compound & symmetry & functional & estimated energy band gap [eV] \\
\hline
K2Sc2ZrO6 & C2/m, No. 12 & ML-HSE & 5.71 \\
MgZn2Se3 & Pcca, No. 54 & ML-HSE & 2.85 \\
Mg2SnSiAs4 & I-4, No. 82 & ML-HSE06 with spin-orbit coupling & 1.79 \\
Y2CuIrO6 & C2/m & ML-HSE & 1.47 \\
NH4Tl3Ge4Cl12 & P1 & ML-HSE & 4.06 \\
Sc3As2Sb & P4/mmm, No. 123 & ML-HSE & 0.00 \\
P2N7H12Br & P-1, No. 2 & ML-HSE & 5.90 \\
Na4TiF2 & R-3m, No. 166 & ML-HSE & 0.00 \\